Within ML-r2SCAN, GaP(001) covered by Ta3B4 is found to have an interface energy of 1.56 J/m².

GaAs(001) covered by TaSi2 was studied in ML-r2SCAN, where its interface energy equals 1.64 J/m².

Si(110) covered by WIr was studied in ML-r2SCAN, where its interface energy equals 0.06 J/m².

Within ML-r2SCAN, AlGaN2(10-10) covered by CoAl is found to have an interface energy of 1.99 J/m².

AlAs(110) covered by ScSi was studied in ML-r2SCAN, where its interface energy equals 0.06 J/m².

ZrSi on GaN(10-10) was studied in ML-r2SCAN, where its interface energy equals 1.02 J/m².

GaP(001) covered by RhO2 was studied in ML-r2SCAN, where its interface energy equals -2.70 J/m².

In2AsP(001) covered by YNi3 was studied in ML-r2SCAN, where its interface energy equals -0.64 J/m².

InGaAs2(001) covered by PtPb4 was studied in ML-r2SCAN, where its interface energy equals 0.59 J/m².

Within ML-r2SCAN, GaN(000-1) covered by VNi2 is found to have an interface energy of 1.82 J/m².

Within ML-r2SCAN, Ga2AsSb(001) covered by Pt3Sn is found to have an interface energy of -0.02 J/m².

Within ML-r2SCAN, GaP(110) covered by PdGe is found to have an interface energy of 0.94 J/m².

Within ML-r2SCAN, Ti3AlC2 on ZnO(000-1) is found to have an interface energy of -4.75 J/m².

Within ML-r2SCAN, PdSb on 4H-SiC(000-1) is found to have an interface energy of 1.39 J/m².

Within ML-r2SCAN, In2AsP(001) covered by TaPd2 is found to have an interface energy of 0.49 J/m².

GaN(0001) covered by VH2 was studied in ML-r2SCAN, where its interface energy equals 0.73 J/m².

Cd2SeTe(001) covered by Pd3P was studied in ML-r2SCAN, where its interface energy equals 0.67 J/m².

Within ML-r2SCAN, InAs(001) covered by TiC is found to have an interface energy of 0.86 J/m².

AlGaAs2(110) covered by ZrRuSi was studied in ML-r2SCAN, where its interface energy equals 0.92 J/m².

diamond(001) covered by LaSi2 was studied in ML-r2SCAN, where its interface energy equals 3.61 J/m².

Y3Ge5 on β-Ga2O3(100) was studied in ML-r2SCAN, where its interface energy equals -3.19 J/m².

CdS(0001) covered by Ti3Pd5 was studied in ML-r2SCAN, where its interface energy equals -0.08 J/m².

GaN(0001) covered by Ni5Ga3 was studied in ML-r2SCAN, where its interface energy equals 1.65 J/m².

Within ML-r2SCAN, FeB4 on Ga2AsP(110) is found to have an interface energy of 1.73 J/m².

ZnO(000-1) covered by Os was studied in ML-r2SCAN, where its interface energy equals 2.90 J/m².

Ga2AsSb(001) covered by MgEr was studied in ML-r2SCAN, where its interface energy equals -1.74 J/m².

CdSe(10-10) covered by IrGe was studied in ML-r2SCAN, where its interface energy equals 1.08 J/m².

Within ML-r2SCAN, N-terminated diamond(111) covered by ScIr is found to have an interface energy of 4.00 J/m².

6H-SiC(000-1) covered by Ta was studied in ML-r2SCAN, where its interface energy equals 0.89 J/m².

InGaP2(001) covered by Ag3Sn was studied in ML-r2SCAN, where its interface energy equals 0.60 J/m².

Within ML-r2SCAN, ZnSe(110) covered by ReSi is found to have an interface energy of 1.78 J/m².

Within ML-r2SCAN, MgEr on Si(111), with segregated S is found to have an interface energy of -1.19 J/m².